Approximate values from a learned model for possibly hypothetical materials:

ZrSi(111) on top of Ba<sub>2</sub>OTe(001) by ML-r²SCAN+rVV10 => minimum atom–atom distance between film and substrate 2.95 Å
PtSe<sub>2</sub>(0001) on top of ScGaN<sub>2</sub>(100) (Pmc2<sub>1</sub>) [wurtzite (11-20)], fit 2 by ML-r²SCAN+rVV10 => minimum atom–atom distance between film and substrate 2.65 Å
I4mm Pb2ZrTiO6(100) [perovskite (110)] on I41/amd HfSiO4(100) by ML-r²SCAN+rVV10 => minimum atom–atom distance between film and substrate 2.02 Å
Cs(110) on top of TlBr(110) by ML-r²SCAN+rVV10 => minimum atom–atom distance between film and substrate 3.42 Å
NbIr<sub>3</sub>(100) on top of Cu<sub>2</sub>MgSiS<sub>4</sub>(010) by ML-r²SCAN+rVV10 => minimum atom–atom distance between film and substrate 2.35 Å
BaF<sub>2</sub>(110) on top of Mo<sub>5</sub>Si<sub>3</sub>(101), fit 2 by ML-r²SCAN+rVV10 => minimum atom–atom distance between film and substrate 2.01 Å
Zr<sub>3</sub>N<sub>4</sub>(100) on top of CaP(10-10) by ML-r²SCAN+rVV10 => minimum atom–atom distance between film and substrate 2.27 Å
ZnSb<sub>2</sub>O<sub>6</sub>(101) on top of RbLaO<sub>2</sub>(0001) by ML-r²SCAN+rVV10 => minimum atom–atom distance between film and substrate 2.85 Å
Fd-3m Lu2Sn2O7(110) on I4/mmm SrO2(001), fit 2 by ML-r²SCAN+rVV10 => minimum atom–atom distance between film and substrate 2.23 Å
tetragonal MoO<sub>2</sub>(101) on top of TiO<sub>2</sub>(100) (P4<sub>2</sub>/mnm) by ML-r²SCAN+rVV10 => minimum atom–atom distance between film and substrate 1.87 Å
HfH<sub>2</sub>(101) on top of perovskite CaSnO<sub>3</sub>(010) by ML-r²SCAN+rVV10 => minimum atom–atom distance between film and substrate 2.00 Å
Cu(100) on top of PrScO<sub>3</sub>(101) by ML-r²SCAN+rVV10 => minimum atom–atom distance between film and substrate 2.00 Å
TiSb<sub>2</sub>(110) on top of TaAs<sub>2</sub>(10-1) by ML-r²SCAN+rVV10 => minimum atom–atom distance between film and substrate 2.56 Å
FeSn(0001) on top of CdTe(111)B by ML-r²SCAN+rVV10 => minimum atom–atom distance between film and substrate 2.59 Å
Sr<sub>3</sub>SiO<sub>5</sub>(110) on top of trigonal SiO<sub>2</sub>(10-10) by ML-r²SCAN+rVV10 => minimum atom–atom distance between film and substrate 1.59 Å
CdP<sub>2</sub>(100) on top of Fe(100) by ML-r²SCAN+rVV10 => minimum atom–atom distance between film and substrate 2.32 Å